These calculated values have been blurred a little, so none is exact.

Going by approximate HSE06, the partitioning energy (bulk Al0.25Ga0.75As minus bulk GaAs) for a substitutional Fe impurity (Al or Ga site) at the Al0.25Ga0.75As/GaAs(001) interface (1.56×10¹⁴ per cm²) should be about -0.03 eV.
Result for a substitutional Fe impurity (Ga or In site) at the In0.5Ga0.5P/GaAs(001) interface (1.56×10¹⁴ per cm²), approximate r2SCAN level, segregation energy from bulk GaAs: about -0.11 eV.
At the approximate HSE06 level, the E_bind (neutral pair from neutral constituents, isolated defects minus complex) for a Zr–F defect pair (Zr_In–F_i) in bixbyite In2O3 (Ia-3) (remark: F_i can rearrange into a lower defect) is 1.97 eV.
[approximate r2SCAN] The (+/0) defect level above the top of the valence band for a N–vacancy defect pair (NO–VO) in quartz-type GeO2 (remark: N_O–v_O(+1) has rearranged away from the named sites; N_O–v_O(0) has rearranged away from the named sites) is about 2.60 eV.
We consider an In–vacancy defect pair (InHf–VO) in monoclinic HfO2, for which the approximate HSE06 E_bind (In_Hf× + V_O•• → (In_Hf–V_O)••, isolated defects minus complex) is 1.0 eV.
Next is a Ga–Hf defect pair (GaAl–HfAl) in α-Al2O3 (R-3c), where approximate HSE06 puts the metastable (0/−) defect level below the bottom of the conduction band at 2.6 eV.
As for AuI(001) (P4_2/ncm) grown on SrHBr(001) (P4/nmm), the work of interfacial separation with approximate r²SCAN+rVV10 comes out at about 0.40 J m⁻².
Based on approximate PBE0, the E_bind (F_O• + N_O•••• → (F_O–N_O)•••••, isolated defects minus complex) for a F–N defect pair (FO–NO) in rutile SnO2 (P4_2/mnm) (remark: F_O–N_O(+5) may not be converged; the host may rearrange around F_O–N_O(+5); N_O(+4) may not be converged; the host may rearrange around N_O(+4)) is estimated at -0.9 eV.
[approximate HSE06] The E_bind (neutral pair from neutral constituents, isolated defects minus complex) for Al on Zn's site next to interstitial F in InGaZnO4 (P2/m, an ordered alloy) (remark: F_i can rearrange into a lower defect) is 2.69 eV.
